At the ML-r2SCAN level, BaLa3Zn2Sn3Au6 (I-4m2) shows a small-sphere absorption in water over the 700–1350 nm range of 6.0 μm²/μm³.